Estimated by a model fitted to DFT

We ran estimated r2SCAN+rVV10 on MoSi₂ (001) on ThSe₂ (100) (remark: this method failed a lab check: work of separation) and found that its work of separation W_sep is 0.94 J/m^2.
We ran estimated r2SCAN+rVV10 on Fd-3m ScNi2(111) on P-3m1 Tm2O2S(0001) (remark: this method failed a lab check: work of separation) and found that its work of separation W_sep is 2.32 J/m^2.
When NbIr (110) on Sr₂Ru₃O₁₀ (100) is calculated with estimated r2SCAN+rVV10, the work of separation W_sep is 3 J/m^2.
We ran estimated r2SCAN+rVV10 on CoF₂ (110) on TmNiSb (100) and found that its work of separation W_sep is 1.41 J/m^2.